Neural-network predictions (not first-principles results)

With ML-r2SCAN with HSE06 band edges, we obtain for the N-terminated diamond(110)–Zr3Ir interface (remark: this method failed a lab check) a barrier height ΦBn of 2.8 eV.